Estimated by a model fitted to DFT

Within surrogate r2SCAN+rVV10, the tetragonal ZrSiSe(001)/tetragonal Cu2ZnSnS4(100) interface (remark: this method failed a lab check: work of separation) is found to have a W_sep of 0.19 J m⁻².
Within surrogate r2SCAN+rVV10, Ce(111) on top of NiSi(111) (remark: this method has passed no lab check, and failed one on pairs that react) is found to have a W_sep of 3.21 J m⁻².
Pd(001) on TiSi2(010) (C49 structure) was studied in surrogate r2SCAN+rVV10 (remark: this method has passed no lab check, and failed one on pairs that react), where its W_sep equals 4.52 J m⁻².
Within surrogate r2SCAN+rVV10, the tetragonal AlInP2(112) [zincblende (110)]/orthorhombic MoO3(100) interface is found to have a W_sep of 0.56 J m⁻².
the cubic PrHg(110)/cubic Bi2Sn2O7(110) interface was studied in surrogate r2SCAN+rVV10 (remark: this method failed a lab check: work of separation), where its W_sep equals 2.66 J m⁻².
Within surrogate r2SCAN+rVV10, the cubic CoGa(110)/cubic LaPt2(111) interface is found to have a W_sep of 2.74 J m⁻².
Within surrogate r2SCAN+rVV10, P6422 TaSi2(0001) on C2/m CuAl(10-1) is found to have a W_sep of 3.16 J m⁻².
the cubic YAg(110)/orthorhombic YF3(010) interface was studied in surrogate r2SCAN+rVV10 (remark: this method failed a lab check: work of separation), where its W_sep equals 0.86 J m⁻².
Within surrogate r2SCAN+rVV10, P4/mbm RbAlF4(001) on P21/c ZnAs2(100) is found to have a W_sep of 0.18 J m⁻².
Ca(001) on ScN(001) (rock salt structure) was studied in surrogate r2SCAN+rVV10 (remark: this method failed its lab check), where its W_sep equals 0.98 J m⁻².
Within surrogate r2SCAN+rVV10, the monoclinic Sr2B2O5(001)/cubic ScNiBi(110) interface is found to have a W_sep of 0.97 J m⁻².
the tetragonal ZnF2(110)/cubic BaF2(110) interface was studied in surrogate r2SCAN+rVV10, where its W_sep equals 0.53 J m⁻².